Estimates, from a fitted model

Columns: ML-estimated elastic constant C33 [GPa]; ML-estimated modulus of elasticity [gigapascals]; ML-estimated thermal conductivity [W/(m K)]; ML-estimated volume per atom V₀ [Å³]; ML-estimated enthalpy of formation [eV/atom]
thulium nickel tin boride (TmNi₂SnB₂) = 240 180 18 13.12 -0.53
Fe₁.₂₆P₀.₇₄O₃ = 144 109 3.2 11.47 -2.1
SiMo₅C₂ = 421 342 18 12.48 -0.23
ZrAu₂ intermetallic = 275 128 10 18.28 -0.62
BaH₂Se₂ = 30.4 22.4 2.0 24.0 -1.0
Au0.03Ga0.97 = 116 75 36 18.74 -0.06
CuSe₂H₂ = 46.1 30.8 3.5 16.05 -0.13
MnClF = 70 52 2.5 17.69 -2.3